Surrogate-model predictions for known or invented materials (not first-principles results)

Compound & Space group & System & Theory & Result \\
\hline
HoTa7O19 & P1 & temperature: 300 & ML-r²SCAN & direction-averaged phonon thermal conductivity of the isotopically pure crystal at 300 K from the Boltzmann transport equation with r2SCAN 3.5 W m-1 K-1 \\
B2PtSeN2O13 & C2/m & temperature: 300 & ML-r2SCAN+rVV10 & direction-averaged phonon thermal conductivity of the isotopically pure crystal at 300 K from the Boltzmann transport equation with r2SCAN 3.5 W m-1 K-1 \\
Lu2MnS4 & Fd-3m & at 300 K & ML-r²SCAN & lattice thermal conductivity κ_l in the absence of isotopic disorder 7.6 W m-1 K-1 \\
CaMg7O8 & Fm-3m & at 300 K & ML-r²SCAN & lattice thermal conductivity κ_l in the absence of isotopic disorder 15.7 W m-1 K-1 \\
K3Co3Ge4O14 & Cm & temperature: 300 & ML-r²SCAN & direction-averaged phonon thermal conductivity of the isotopically pure crystal at 300 K from the Boltzmann transport equation with r2SCAN 4.3 W m-1 K-1 \\
Ba3AlSb3 & Cmce & - & ML-r2SCAN+rVV10 & direction-averaged phonon thermal conductivity of the isotopically pure crystal at 300 K from the Boltzmann transport equation with r2SCAN 1.13 W m-1 K-1 \\
Si2Sn3Ge3Os8 & R3 & temperature: 300 & ML-r²SCAN & direction-averaged phonon thermal conductivity of the isotopically pure crystal at 300 K from the Boltzmann transport equation with r2SCAN 3.8 W m-1 K-1 \\
PAsS & P21/c & at 300 K & ML-r2SCAN+rVV10 & lattice thermal conductivity κ_l in the absence of isotopic disorder 4.2 W m-1 K-1 \\
CsLa2Y7GeO16 & P21 & temperature: 300 & ML-r²SCAN & direction-averaged phonon thermal conductivity of the isotopically pure crystal at 300 K from the Boltzmann transport equation with r2SCAN 2.20 W m-1 K-1 \\
RbFe2S3 & Cmcm & at 300 K & ML-r²SCAN & lattice thermal conductivity κ_l in the absence of isotopic disorder 1.46 W m-1 K-1 \\
Ti2Sb2O9 & C2/m & temperature: 300 & ML-r²SCAN & direction-averaged phonon thermal conductivity of the isotopically pure crystal at 300 K from the Boltzmann transport equation with r2SCAN 11.3 W m-1 K-1 \\
MgBe2As2 & P-3m1 & at 300 K & ML-r²SCAN & lattice thermal conductivity κ_l in the absence of isotopic disorder 12.2 W m-1 K-1 \\
BiScSe3 & P21/m & at 300 K & ML-r2SCAN+rVV10 & lattice thermal conductivity κ_l in the absence of isotopic disorder 2.03 W m-1 K-1 \\
LaNb2Cr3Mo4O20 & Cc & at 300 K & ML-r2SCAN+U & lattice thermal conductivity κ_l in the absence of isotopic disorder 4.6 W m-1 K-1 \\
CaNb4O11 & P6322 & - & ML-r²SCAN & direction-averaged phonon thermal conductivity of the isotopically pure crystal at 300 K from the Boltzmann transport equation with r2SCAN 1.90 W m-1 K-1 \\
SrNiS2 & P212121 & at 300 K & ML-r²SCAN & lattice thermal conductivity κ_l in the absence of isotopic disorder 1.90 W m-1 K-1 \\
MgWO4 & Cmcm & at 300 K & ML-r²SCAN & lattice thermal conductivity κ_l in the absence of isotopic disorder 7.4 W m-1 K-1 \\
HgZn2Se3 & Cc & - & ML-r²SCAN & direction-averaged phonon thermal conductivity of the isotopically pure crystal at 300 K from the Boltzmann transport equation with r2SCAN 1.55 W m-1 K-1 \\
AgGaAl4Te8 & P-42m & at 300 K & ML-r²SCAN & lattice thermal conductivity κ_l in the absence of isotopic disorder 2.69 W m-1 K-1 \\
BeCdZn2Te4 & I-42m & at 300 K & ML-r2SCAN+rVV10 & lattice thermal conductivity κ_l in the absence of isotopic disorder 8.3 W m-1 K-1 \\
Rb2UWTa2O12 & P2 & - & ML-r²SCAN & direction-averaged phonon thermal conductivity of the isotopically pure crystal at 300 K from the Boltzmann transport equation with r2SCAN 1.46 W m-1 K-1 \\
CuSeO4·H2O & P-1 & at 300 K & ML-r²SCAN & lattice thermal conductivity κ_l in the absence of isotopic disorder 2.68 W m-1 K-1 \\
CoB5Te3O18 & C2/m & temperature: 300 & ML-r²SCAN & direction-averaged phonon thermal conductivity of the isotopically pure crystal at 300 K from the Boltzmann transport equation with r2SCAN 13.3 W m-1 K-1 \\
Sr2FeInO5 & Cmc21 & at 300 K & ML-r2SCAN+U & lattice thermal conductivity κ_l in the absence of isotopic disorder 3.8 W m-1 K-1 \\
Rh4Hf3O12 & P-1 & temperature: 300 & ML-r²SCAN & direction-averaged phonon thermal conductivity of the isotopically pure crystal at 300 K from the Boltzmann transport equation with r2SCAN 8.6 W m-1 K-1 \\
Cs2Sr2CaCd2As4 & P-4m2 & at 300 K & ML-r2SCAN+rVV10 & lattice thermal conductivity κ_l in the absence of isotopic disorder 1.23 W m-1 K-1 \\
K6Co2Cu4Ni3F24 & P-1 & at 300 K & ML-r2SCAN+U & lattice thermal conductivity κ_l in the absence of isotopic disorder 1.42 W m-1 K-1 \\
Sr3Ga2As4 & C2/c & at 300 K & ML-r2SCAN+rVV10 & lattice thermal conductivity κ_l in the absence of isotopic disorder 1.78 W m-1 K-1 \\
PrNbO4 & P21/c & at 300 K & ML-r²SCAN & lattice thermal conductivity κ_l in the absence of isotopic disorder 2.11 W m-1 K-1 \\
BeB2O4 & P21/c & - & ML-r²SCAN & direction-averaged phonon thermal conductivity of the isotopically pure crystal at 300 K from the Boltzmann transport equation with r2SCAN 96 W m-1 K-1 \\
GeTe2 & Fdd2 & at 300 K & ML-r2SCAN+rVV10 & lattice thermal conductivity κ_l in the absence of isotopic disorder 0.34 W m-1 K-1 \\
Ge4O3S & R3m & temperature: 300 & ML-r2SCAN+rVV10 & direction-averaged phonon thermal conductivity of the isotopically pure crystal at 300 K from the Boltzmann transport equation with r2SCAN 6.1 W m-1 K-1 \\